Estimates from a network trained on simulations for real and hypothetical materials

[ML-r2SCAN meta-GGA] K₂Ca(SiS₃)₂ in Imma, orthorhombic: CBM effective mass = 0.92 m₀
[ML-r²SCAN+rVV10] C₄H₁₀SeSn in P2₁/c, monoclinic: CBM effective mass = 1.08 m₀
[ML-r2SCAN meta-GGA] actinium gallium zirconium oxide (AcGaZrO₅) in C2/c, monoclinic: CBM effective mass = 0.49 m₀
[ML-r²SCAN+rVV10] francium palladium bromide (Fr₂PdBr₄) in P4/mmm, tetragonal: CBM effective mass = 1.21 m₀
[ML-r²SCAN+U] Ti2Mn3PO12 in P21/m: CBM effective mass = 2.33 m₀
[ML-r2SCAN meta-GGA] calcium copper magnesium fluoride (CaCuMgF₆) in P3̄1c, trigonal: CBM effective mass = 40 m₀
[ML-r²SCAN+rVV10] Cs₃TaPoSe₃ in R3m, rhombohedral: CBM effective mass = 1.57 m₀
[ML-r2SCAN meta-GGA] ZnInF5 in P212121: CBM effective mass = 0.48 m₀
[ML-r2SCAN meta-GGA] sodium scandium vanadium sulfide (Na₃Sc₂VS₆) in C2/m, monoclinic: CBM effective mass = 4.7 m₀
[ML-r2SCAN meta-GGA] Pb₃Si₂B₆O₁₆ in P1̄, triclinic: CBM effective mass = 1.35 m₀
[ML-r²SCAN+rVV10] C₁₀H₁₀ClNO₃ in P1̄, triclinic: CBM effective mass = 7.3 m₀
[ML-r2SCAN meta-GGA] K4CoRe6S13 in Pnma: CBM effective mass = 9.6 m₀
[ML-r²SCAN+rVV10] Mg6Sc4Al6Te4S17 in P1: CBM effective mass = 2.05 m₀
[ML-r²SCAN+U] nickel cobalt cadmium fluoride (NiCoCdF₆) in P3̄1c, trigonal: CBM effective mass = 0.51 m₀
[ML-r2SCAN meta-GGA] La₃PO₃ in Cm, monoclinic: CBM effective mass = 1.11 m₀
[ML-r²SCAN+rVV10] potassium sodium yttrium iodide (KNa₂YI₆) in R3, rhombohedral: CBM effective mass = 5.5 m₀
[ML-r²SCAN+rVV10] Mg₂V₂O₇ (magnesium pyrovanadate) in P2₁/c, monoclinic: CBM effective mass = 12.8 m₀
[ML-r²SCAN+rVV10] C₆H₆N₂O₂ in P2₁/c, monoclinic: CBM effective mass = 3.8 m₀
[ML-r²SCAN+rVV10] K₃NaAl₄Sn₅Po₆ in P2₁, monoclinic: CBM effective mass = 0.29 m₀
[ML-r2SCAN meta-GGA] LiIn2AsBr4 in I-42m: CBM effective mass = 0.28 m₀
[ML-r²SCAN+rVV10] potassium yttrium plutonium selenide (K₂YPuSe₄) in P4mm, tetragonal: CBM effective mass = 12.4 m₀
[ML-HSE06 with spin-orbit coupling where it matters, over all directions] calcium zirconium selenide (Ca₃ZrSe₅) in P1, triclinic, carriers: electrons: CBM effective mass = 0.79 m₀
[ML-r2SCAN meta-GGA] lithium praseodymium sulfide (Li₃PrS₃) in R3̄, rhombohedral: CBM effective mass = 0.94 m₀
[ML-r²SCAN+rVV10] manganese zinc aluminum telluride (MnZn₂AlTe₄) in I4̄2m, tetragonal: CBM effective mass = 1.05 m₀
[ML-r2SCAN meta-GGA] La₄MnCu₆Bi₄S₁₆ in P1̄, triclinic: CBM effective mass = 1.24 m₀
[ML-r²SCAN+rVV10] AgTeS₂O₈ in C2/m, monoclinic: CBM effective mass = 5.4 m₀
[ML-r²SCAN+rVV10] YAgSiS4 in P21/m: CBM effective mass = 0.89 m₀
[ML-r²SCAN+rVV10] strontium calcium thorium phosphide (SrCa₉ThP₈) in R3̄m, rhombohedral: CBM effective mass = 0.94 m₀
[ML-r²SCAN+rVV10] C₅H₆N₄OS in C2/c, monoclinic: CBM effective mass = 5.0 m₀
[ML-r²SCAN+rVV10] Rb12HfTe9S11 in P-1: CBM effective mass = 1.27 m₀
[ML-r²SCAN+rVV10] C₁₃H₁₈O₃ in P2₁, monoclinic: CBM effective mass = 8.0 m₀
[ML-r2SCAN meta-GGA] BaCaW2O8 in P1: CBM effective mass = 4.4 m₀